Surrogate-model predictions for possibly hypothetical materials (not first-principles results).

1. Nb₄Co₅Sb₅ (space group No. 82), point defect Ge(Co), at the allowed chemical potentials that minimize its formation energy: ML-r2SCAN+rVV10 with HSE06 band edges (remark: further charges may be stable) midgap formation energy 1.1 eV
2. Li3BN2 (space group P21/c), O on N's site, in the growth that favours it most: ML-r2SCAN with HSE06 band edges (remark: further charges may be stable) midgap formation energy 0.9 eV
3. BeGeN2 (space group Pna21), interstitial H, in the growth that favours it most: ML-r2SCAN with HSE06 band edges (remark: further charges may be stable) midgap formation energy 2.3 eV
4. HgP2 (space group P43212), Ge on P's site, in the growth that favours it most: ML-r2SCAN with HSE06 band edges (remark: further charges may be stable) midgap formation energy 0.5 eV
5. ordered In₀.₂₅Al₀.₇₅N (space group No. 8), point defect S(N): an ML model of the study of a defect (r2SCAN, against HSE06's band edges) (remark: further charges may be stable) defect formation energy E_f (EF at midgap, most favorable chemical potentials) 1.3 eV
6. RbTlSiTe₂S (space group No. 12), point defect N(S), at the allowed chemical potentials that minimize its formation energy: ML-r2SCAN+rVV10 with HSE06 band edges (remark: further charges may be stable) midgap formation energy 2.2 eV
7. PtS (space group No. 84), point defect Cuᵢ, at the allowed chemical potentials that minimize its formation energy: ML-r2SCAN with HSE06 band edges (remark: further charges may be stable) midgap formation energy 1.1 eV
8. double perovskite Sr₂CaWO₆ (space group No. 14), point defect Eu(W), at the allowed chemical potentials that minimize its formation energy: ML-r2SCAN with HSE06 band edges (remark: further charges may be stable) midgap formation energy 2.1 eV
9. LaBO₂Se (space group No. 36), point defect V(Se), at the allowed chemical potentials that minimize its formation energy: ML-r2SCAN with HSE06 band edges (remark: further charges may be stable) midgap formation energy 2.7 eV
10. Cu2CdSnSe2S2 (space group Fmm2), interstitial H, in the growth that favours it most: ML-r2SCAN with HSE06 band edges (remark: further charges may be stable) midgap formation energy 1.3 eV
11. BaIn₂Se₄ (space group No. 70), point defect Co(In), at the allowed chemical potentials that minimize its formation energy: ML-r2SCAN+rVV10 with HSE06 band edges (remark: further charges may be stable) midgap formation energy 0.6 eV
12. AcV₃O₉ (space group No. 11), point defect Oᵢ, at the allowed chemical potentials that minimize its formation energy: ML-r2SCAN with HSE06 band edges (remark: further charges may be stable) midgap formation energy 2.2 eV
13. CsLuCdTe₃ (space group No. 63), point defect Csᵢ, at the allowed chemical potentials that minimize its formation energy: ML-r2SCAN+rVV10 with HSE06 band edges (remark: further charges may be stable) midgap formation energy 2.4 eV
14. HfO2 (space group Pbcn), interstitial O, in the growth that favours it most: ML-r2SCAN with HSE06 band edges (remark: further charges may be stable) midgap formation energy 1.7 eV
15. As₈S₉ (space group No. 13), point defect Clᵢ: an ML model of the study of a defect (r2SCAN+rVV10, against HSE06's band edges) (remark: further charges may be stable) defect formation energy E_f (EF at midgap, most favorable chemical potentials) 1.3 eV
16. ordered Cd₀.₂Zn₀.₈Te (space group No. 82), point defect V(Cd), at the allowed chemical potentials that minimize its formation energy: ML-r2SCAN with HSE06 band edges (remark: further charges may be stable) midgap formation energy 0.5 eV
17. Bi2CuSbO6 (space group P21/c), Co on Sb's site, in the growth that favours it most: ML-r2SCAN with HSE06 band edges (remark: further charges may be stable) midgap formation energy -0.3 eV
18. CuRhO₂ (space group No. 166), point defect Ag(Cu), at the allowed chemical potentials that minimize its formation energy: ML-r2SCAN with HSE06 band edges (remark: further charges may be stable) midgap formation energy 0.3 eV
19. MgBeTe2 (space group I-42d), interstitial H: an ML model of the study of a defect (r2SCAN+rVV10, against HSE06's band edges) (remark: further charges may be stable) defect formation energy E_f (EF at midgap, most favorable chemical potentials) 1.6 eV
20. SrCuScSe2S (space group Cmcm), Mg on Sc's site, in the growth that favours it most: ML-r2SCAN with HSE06 band edges (remark: further charges may be stable) midgap formation energy 0.1 eV
21. Ge₂SiSe₆ (space group No. 15), point defect Bi(Ge): an ML model of the study of a defect (r2SCAN+rVV10, against HSE06's band edges) (remark: further charges may be stable) defect formation energy E_f (EF at midgap, most favorable chemical potentials) 1.0 eV
22. Pb₄Zr₃TiO₁₂ (space group No. 161), point defect V(O), at the allowed chemical potentials that minimize its formation energy: ML-r2SCAN with HSE06 band edges (remark: further charges may be stable) midgap formation energy 0.9 eV
23. BaCa5Te6 (space group C2/m), interstitial Se, in the growth that favours it most: ML-r2SCAN+rVV10 with HSE06 band edges (remark: further charges may be stable) midgap formation energy 1.7 eV
24. CdScPSe (space group R3m), Zr on Sc's site: an ML model of the study of a defect (r2SCAN+rVV10, against HSE06's band edges) (remark: further charges may be stable) defect formation energy E_f (EF at midgap, most favorable chemical potentials) 0.4 eV